Output of a DFT surrogate for possibly hypothetical materials

According to ML-LDA, Sc2MoSi2 (P4/mbm) has a states at Fermi level of 0.53 per eV per atom.

At the ML-r2SCAN level, Ca5Pd6P6 (Pmma) shows a states at Fermi level of 0.32 per eV per atom.

At the ML-r2SCAN level, tetragonal Ac$_4$HfTaAsS$_4$ (I4/mmm) shows a states at Fermi level of 0.51 per eV per atom.

At the ML-r2SCAN level, rhombohedral La$_8$TcAs$_3$Se$_4$ (R$\bar{3}$m) shows a states at Fermi level of 0.47 per eV per atom.

According to ML-r2SCAN, cubic MgNi$_2$ (Fd$\bar{3}$m) has a states at Fermi level of 0.9 per eV per atom.

According to ML-r2SCAN, Co2MgGa (I4/mmm) has a states at Fermi level of 0.41 per eV per atom.

According to ML-r2SCAN, trigonal Ag$_3$PdScO$_4$ (P31m) has a states at Fermi level of 0.22 per eV per atom.

At the ML-r2SCAN+rVV10 level, cubic Ta$_6$InBi (Pm$\bar{3}$) shows a states at Fermi level of 1.3 per eV per atom.